{"compound": "RhVZr", "space_group": "C2/m", "method": "ML-DFT (r2SCAN)", "ε″(633 nm)": 29.5}
{"compound": "Ba₃CaO₉Si₂", "space_group": "P3̄m1", "method": "ML-DFT (r2SCAN)", "longitudinal sound velocity [km/s]": 6.00}
{"compound": "Ca6GaBAs2O6", "space_group": "P21/m", "method": "ML-DFT (r2SCAN)", "Eb (hole polaron) [meV]": 117}
{"compound": "Co₃KO₈", "space_group": "P1̄", "method": "ML-r2SCAN shifted to the HSE06 gap", "E_onset (direct absorption, α = 10/μm) [eV]": 2.46}